YTa3Ag2C2O12 (C2221) / ML-DFT (r2SCAN) / bulk modulus K 144 GPa